Estimated by a model fitted to DFT

Formula & Symmetry & System & Functional & Remark & Result \\
\hline
GaN & - & pair made of a vacant nitrogen site and a vanadium interstitial defect & ML-predicted HSE & shallow levels aren't counted & trap level E$_t$ − E$_v$ (3+/2+) 0.99 eV \\
monoclinic HfO2 & - & K on Hf's site next to interstitial H & surrogate HSE06 & shallow levels aren't counted & thermodynamic charge transition level (0/-2) from the valence band 1.58 eV \\
bixbyite In2O3 & Ia-3 & extra, interstitial H atom paired with an extra, interstitial N atom & surrogate HSE06 & shallow levels aren't counted & transition level above valence band (+3/+2) 0.81 eV \\
rutile GeO2 & - & substitutional calcium on the germanium sublattice paired with tungsten substituting for germanium & estimated HSE06 & shallow levels aren't counted & position of the +1/0 level above the VBM 0.59 eV \\
β-Ga2O3 & - & Cd_Ga-P_Ga pair & ML-HSE06 & shallow levels aren't counted & +1/-1 thermodynamic level (from VBM) 4.07 eV \\
orthorhombic Si2N2O & - & cadmium atom occupying a silicon site paired with a vacancy on the silicon site & surrogate HSE06 & shallow levels aren't counted & E(-5/-6) − E_VBM 5.17 eV \\
4H-SiC & - & tellurium at a carbon site next to a nitrogen interstitial & ML-predicted HSE06 & shallow levels aren't counted & +1/-1 charge-state transition energy above the VBM 2.81 eV \\
zinc-blende ZnTe & - & Ge substituting for Zn and B occupying one Zn site side by side & ML-predicted HSE06 & shallow levels aren't counted & position of the +3/+1 level above the VBM 0.53 eV \\
diamond & - & interstitial F next to interstitial N & surrogate HSE06 & shallow levels aren't counted & energy of the 0/-1 transition above the valence band top 3.03 eV \\
wurtzite AlN & P63mc & substitutional arsenic on the nitrogen sublattice next to a Ni_i interstitial & ML-predicted HSE06 & shallow levels aren't counted & +1/0 level, VBM-referenced 2.7 eV \\
hexagonal La2O3 & - & Hf on La's site next to W on La's site & ML-HSE06 & shallow levels aren't counted & ε(+4/+3) − E_V 2.75 eV \\
α-Al2O3 & R-3c & Li substituting for Al and C occupying one Al site on neighbouring sites & surrogate HSE06 & shallow levels aren't counted & energy of the +1/0 transition above the valence band top 1.21 eV \\